{"compound": "Sm2IrGa9Rh2", "space_group": "P-6m2, no. 187", "method": "ML-r2SCAN meta-GGA", "ratio of absorption cross-section to particle volume for a small sphere suspended in water at wavelengths of 700 to 1350 nm [μm²/μm³]": 5.21}
{"compound": "Y2Pd2Bi", "space_group": "P4/mbm, no. 127", "method": "ML-r2SCAN meta-GGA", "ratio of absorption cross-section to particle volume for a small sphere suspended in water at wavelengths of 700 to 1350 nm [μm²/μm³]": 5.41}
{"compound": "Ca3Mg2Ag4", "space_group": "C2/m, no. 12", "method": "ML-r2SCAN meta-GGA", "ratio of absorption cross-section to particle volume for a small sphere suspended in water at wavelengths of 700 to 1350 nm [μm²/μm³]": 3.58}
{"compound": "La3CrPt3", "space_group": "Cmcm", "method": "ML-r2SCAN meta-GGA", "ratio of absorption cross-section to particle volume for a small sphere suspended in water at wavelengths of 700 to 1350 nm [μm²/μm³]": 5.31}
{"compound": "BaMg6In2", "space_group": "P4/mmm", "method": "ML-r2SCAN meta-GGA", "ratio of absorption cross-section to particle volume for a small sphere suspended in water at wavelengths of 700 to 1350 nm [μm²/μm³]": 3.62}
{"compound": "Cu2Ag2Pt5Au2", "space_group": "P2/m, no. 10", "method": "ML-r2SCAN meta-GGA", "ratio of absorption cross-section to particle volume for a small sphere suspended in water at wavelengths of 700 to 1350 nm [μm²/μm³]": 3.61}
{"compound": "Cu12Ag3Sb2Se", "space_group": "I4/mcm", "method": "ML-r2SCAN meta-GGA", "ratio of absorption cross-section to particle volume for a small sphere suspended in water at wavelengths of 700 to 1350 nm [μm²/μm³]": 4.65}
{"compound": "Ta2Pd9O", "space_group": "P4/mmm", "method": "ML-r2SCAN meta-GGA", "ratio of absorption cross-section to particle volume for a small sphere suspended in water at wavelengths of 700 to 1350 nm [μm²/μm³]": 2.41}
{"compound": "Al3Zn6Cr4W2", "space_group": "Cm, no. 8", "method": "ML-r2SCAN meta-GGA", "ratio of absorption cross-section to particle volume for a small sphere suspended in water at wavelengths of 700 to 1350 nm [μm²/μm³]": 3.32}
{"compound": "CrCoFe5", "space_group": "P4/mmm, no. 123", "method": "ML-r2SCAN meta-GGA", "ratio of absorption cross-section to particle volume for a small sphere suspended in water at wavelengths of 700 to 1350 nm [μm²/μm³]": 3.79}
{"compound": "Ir2GeSi", "space_group": "P2_1/c, no. 14", "method": "ML-r2SCAN meta-GGA", "ratio of absorption cross-section to particle volume for a small sphere suspended in water at wavelengths of 700 to 1350 nm [μm²/μm³]": 8.18}
{"compound": "BaSr3Au2", "space_group": "C2/m", "method": "ML-r2SCAN meta-GGA", "ratio of absorption cross-section to particle volume for a small sphere suspended in water at wavelengths of 700 to 1350 nm [μm²/μm³]": 6.92}
{"compound": "Ti2Cu2Zn15", "space_group": "R-3m, no. 166", "method": "ML-r2SCAN meta-GGA", "ratio of absorption cross-section to particle volume for a small sphere suspended in water at wavelengths of 700 to 1350 nm [μm²/μm³]": 5.01}
{"compound": "V3Ge2", "space_group": "Immm, no. 71", "method": "ML-r2SCAN meta-GGA", "ratio of absorption cross-section to particle volume for a small sphere suspended in water at wavelengths of 700 to 1350 nm [μm²/μm³]": 4.33}
{"compound": "SrNi3Sn2", "space_group": "P63/mmc", "method": "ML-r2SCAN meta-GGA", "ratio of absorption cross-section to particle volume for a small sphere suspended in water at wavelengths of 700 to 1350 nm [μm²/μm³]": 7.11}
{"compound": "CuIn3", "space_group": "P2_1/m, no. 11", "method": "ML-r2SCAN meta-GGA", "ratio of absorption cross-section to particle volume for a small sphere suspended in water at wavelengths of 700 to 1350 nm [μm²/μm³]": 1.61}
{"compound": "Hf2ScMnFe8", "space_group": "P-6m2", "method": "ML-r2SCAN meta-GGA", "ratio of absorption cross-section to particle volume for a small sphere suspended in water at wavelengths of 700 to 1350 nm [μm²/μm³]": 3.95}
{"compound": "BaNi2Ag5", "space_group": "Immm, no. 71", "method": "ML-r2SCAN meta-GGA", "ratio of absorption cross-section to particle volume for a small sphere suspended in water at wavelengths of 700 to 1350 nm [μm²/μm³]": 5.58}
{"compound": "Mo2WGe", "space_group": "Pmma, no. 51", "method": "ML-r2SCAN meta-GGA", "ratio of absorption cross-section to particle volume for a small sphere suspended in water at wavelengths of 700 to 1350 nm [μm²/μm³]": 3.90}
{"compound": "Sr2MgB3Pd", "space_group": "F-43m, no. 216", "method": "ML-r2SCAN meta-GGA", "ratio of absorption cross-section to particle volume for a small sphere suspended in water at wavelengths of 700 to 1350 nm [μm²/μm³]": 9.7}
{"compound": "Ti5SiSb3", "space_group": "P6_3/mcm, no. 193", "method": "ML-r2SCAN meta-GGA", "ratio of absorption cross-section to particle volume for a small sphere suspended in water at wavelengths of 700 to 1350 nm [μm²/μm³]": 5.14}
{"compound": "Sc2Pt2P", "space_group": "P4/mbm, no. 127", "method": "ML-r2SCAN meta-GGA", "ratio of absorption cross-section to particle volume for a small sphere suspended in water at wavelengths of 700 to 1350 nm [μm²/μm³]": 4.89}
{"compound": "La3NiZn3", "space_group": "Imm2, no. 44", "method": "ML-r2SCAN meta-GGA", "ratio of absorption cross-section to particle volume for a small sphere suspended in water at wavelengths of 700 to 1350 nm [μm²/μm³]": 4.69}
{"compound": "PdIrV", "space_group": "P-62m, no. 189", "method": "ML-r2SCAN meta-GGA", "ratio of absorption cross-section to particle volume for a small sphere suspended in water at wavelengths of 700 to 1350 nm [μm²/μm³]": 2.87}